Properties predicted by machine learning for possibly hypothetical materials.

Compound	Method	Remark	Formation energy [eV/atom]
glassy 83GeO₂-17BaO (mol%)	ML-r2SCAN+rVV10	a learned potential made the glass	-1.95
glassy Nb₄₅B₁₉Si₃₆	ML-DFT-r2SCAN	a learned potential made the glass	-0.33
glassy 55.1ZrO₂-19.8La₂O₃-25.1TeO₂ (mol%)	ML-r2SCAN+rVV10	a learned potential made the glass	-3.13
glassy Fe₅₉B₂₉C₁₂	ML-DFT-r2SCAN	a learned potential made the glass	0.11